Compound, Space group, Method, Remark, Predicted band gap [eV]
NiPd6Sb, P4/nmm, ML-DFT (r2SCAN), -, 0.00
Zr2AuP, R-3m, ML-DFT (r2SCAN), -, 0.00
Ca15Sm9Mg14Al4, C2/m, ML-DFT (r2SCAN), 4f levels left out, 0.00
K3Ce2NpN6, C2/m, ML-r²SCANh, -, 1.99